At the ML-r2SCAN with HSE06 band edges level, PtSi on 4H-SiC(0001) (remark: this method failed a lab check) shows a ΦBn of 1.83 eV.
At the ML-r2SCAN with HSE06 band edges level, a BaSi6/GaAs(001) Schottky junction (remark: this method failed a lab check) shows a ΦBn of 0.61 eV.
At the ML-r2SCAN with HSE06 band edges level, a VPd3/α-Ga2O3(11-20) Schottky junction (remark: this method failed a lab check) shows a ΦBn of 0.81 eV.
According to ML-r2SCAN with HSE06 band edges, a FeNi/H-terminated diamond(111) Schottky junction (remark: this method failed a lab check) has a ΦBn of 4.72 eV.